Surrogate-model predictions

crystal	functional	remark	work of separation [J m⁻²]
Pm-3m ZrRu(110) on Ia-3 In2O3(110)	estimated r²SCAN+rVV10	this method failed a lab check: work of separation	3.3
R32 Ni3Se2(10-11) on P-3m1 Ac2O3(0001)	estimated r²SCAN+rVV10	this method failed a lab check: work of separation	1
Al3Sc(111) on B-terminated aluminium diboride-type magnesium diboride (0001)	estimated r²SCAN+rVV10	this method has passed no lab check, and failed one on pairs that react	4.1
F-43m AlP(100) on R-3m NaLuS2(10-14)	estimated r²SCAN+rVV10	-	1.1
lithium fluoride (100) grown on NaMgAs(001)	estimated r²SCAN+rVV10	-	0.3
AgScSe2(10-10) grown on scandium(III) selenide (001)	estimated r²SCAN+rVV10	-	0.4
dicobalt silicide (001) grown on hafnium dihydride (101)	estimated r²SCAN+rVV10	-	3
Pm-3m TbHg(111) on P4/mbm Nb3B2(100)	estimated r²SCAN+rVV10	-	3.4
molybdenum diphosphide (010) grown on nickel disilicide (111)	estimated r²SCAN+rVV10	-	1.6
strontium(0001) grown on barium molybdate (101)	estimated r²SCAN+rVV10	this method failed a lab check: work of separation	0.8
Mo3Te4(10-11) grown on hafnium disilicide (010)	estimated r²SCAN+rVV10	-	1.7
tantalum(110) on C49-type hafnium disilicide (101)	estimated r²SCAN+rVV10	this method has passed no lab check, and failed one on pairs that react	4.1